| Compound | Symmetry | System | Method | Remark | Result |
|---|---|---|---|---|---|
| P-6m2 ZrTe(10-10) on R3m InSe(0001), fit 2 | - | - | ML-r2SCAN+rVV10 with HSE06 band edges | this method failed a lab check | Schottky barrier height for electrons 0.24 eV |
| amorphous Ta₀.₈Zr₀.₂O₂.₄/monolayer molybdenum ditelluride gate stack | - | - | ML-r2SCAN with hybrid band edges | a learned potential made the glass; this method failed a lab check | conduction band offset (Ta₀.₈Zr₀.₂O₂.₄ relative to MoTe₂) 0.58 eV |
| Li₂Te₂O₇ | Imma | neutral v_{O}, μ_O at the O-rich limit | ML-r2SCAN+rVV10 | - | energy of formation 1.77 eV |
| Mg2Cu9Ge8 | P-31m | - | ML-DFT (r2SCAN) | - | bulk resistivity at room temperature 22.0 μΩ cm |
| Fm-3m TbTe(100) on P42/mnm SnO2(100), fit 2 | - | - | ML-r2SCAN+rVV10 | this method failed a lab check | work of separation W_sep 2.30 J/m² |
| Sr2ZrTiO6 | P21/c | Au on Sr's site, in the growth that favours it most | ML-r2SCAN with HSE06 band edges | further charges may be stable | formation energy for EF in the middle of the band gap 2.41 eV |
| glassy HfSiAlOxNy (Hf:Si:Al = 67:22:11, O:N = 78:22) | - | - | ML-r2SCAN with HSE06's shift | a learned potential made the glass; this method failed a lab check | predicted Eg (Tauc) 4.22 eV |
| HfZn₂/indium phosphide (110) | - | - | ML-DFT (r2SCAN) | - | interface energy per unit area 0.26 J/m² |
| Hf₇Cu₁₀ | Cmce | (101) surface plane | ML-DFT (r2SCAN) | - | surface energy 2.07 J/m² |
| Cs(BF4)2 | C2/m | - | ML-DFT (r2SCAN) | - | formation enthalpy -2.87 eV/atom |
| amorphous Hf₀.₈B₀.₂O₁.₉/indium phosphide gate stack | - | - | ML-r2SCAN with hybrid band edges | a learned potential made the glass; this method failed a lab check | conduction band offset (Hf₀.₈B₀.₂O₁.₉ relative to InP) 2.88 eV |
| CoLa₅Te₃O₁₈ | Cmm2 | temperature: 300 | ML-DFT (r2SCAN) | - | average lattice thermal conductivity κL at 300 K without isotope scattering (Boltzmann transport equation, r2SCAN) 2.81 W/(m·K) |
| Al0.875Ga0.125N/Cd0.1875Zn0.8125O on ZnO(0001) | - | - | ML-HSE06+SOC | this method failed a lab check | conduction band offset of Cd₀.₁₈₇₅Zn₀.₈₁₂₅O with respect to Al₀.₈₇₅Ga₀.₁₂₅N -1.58 eV |
| AlGeP | P3m1 | N on P's site | ML-hybrid DFT (HSE06) | further charges may be stable | (+1/0) charge transition level above the VBM 0.01 eV |
| cubic Co₂MnAl(100)/monoclinic tin niobate (001) | - | - | ML-r2SCAN+rVV10 with HSE06 band edges | this method failed a lab check | Schottky barrier height for electrons 0.61 eV |
| BaMgSn₂Se₆ | P2₁/c | neutral v_{Sn}, μ_Sn at the Sn-rich limit | ML-r2SCAN+rVV10 | - | energy of formation 2.40 eV |